Output of a DFT surrogate for materials that may not exist (not simulated directly)

crystal  symmetry  theory  bulk modulus [GPa]
ScPd9Al2  P4/mmm  ML-DFT-r2SCAN  173
Sr2Sn3Bi3  P-62m  ML-r2SCAN+rVV10  38.0
SnAsS  C2/c  ML-r2SCAN+rVV10  25.2
Mn4Fe2Bi3Pb3  Cm  ML-DFT-r2SCAN  47.3
CaMgAgSn2  I-4m2  ML-DFT-r2SCAN  51.6
NaNbH3BP2O10  C2/c  ML-r2SCAN+U  52
KAlGe3CS6  R3m  ML-r2SCAN+rVV10  54
Cu4Mo  I4/m  ML-DFT-r2SCAN  180